Estimates, from a fitted model

For each compound: ML-estimated band-gap energy [electron volts]; ML-estimated bulk modulus [gigapascals]; ML-estimated characteristic Debye temperature [kelvin]
Cd0.93Ga0.07O is 2.73 140 327
AgAlTeSe is 2.31 50 194
Cd0.21Hg0.79Se is 0.49 53 154
Ba2Gd0.25Y0.75InSe5 (Cmc2_1) is 2.30 43 207
Na3PrH8O7 is 5.32 34 374
CsTbV4O12 is 2.51 55 319
Cs2Mg3Te4 is 3.22 19 153
Cd2SI2 is 2.71 24 141
AgHgAsS4 is 2.00 33 177
H6RuI6O20 is 2.30 32 259
Cs0.98Rb0.02GeB3O7 is 5.73 49 413
RbScTe2 is 1.70 31 195
RbTaSe2O7 is 4.50 30 264
K1.9Cs0.1VAgS4 is 1.84 21 196
Os0.25Ru0.75O4 is 2.42 16 205
ZnHg3Cl4Se1.88Te0.12 is 2.32 27 140